Calculated results with some random noise added

formula; symmetry; case; functional; remark; result
Ge; -; Al at a substitutional site neighboring the vacancy; approximate HSE06 hybrid DFT; Al_Ge–v_Ge(-2) may not be converged; (2−/3−) CTL above the VBM 0.42 eV
GaN; -; C atom occupying a Ga lattice site neighboring a F atom occupying a N lattice site; approximate HSE06 hybrid DFT; -; (3+/2+) CTL above the VBM 1.93 eV
HfO2; Pca21; Ti on Hf's site; approximate HSE06 hybrid DFT; -; (+/0) CTL above the VBM 0.38 eV
anatase TiO2; I41/amd; Y on Ti's site next to interstitial H; approximate HSE06 hybrid DFT; -; (+/0) CTL above the VBM 1.38 eV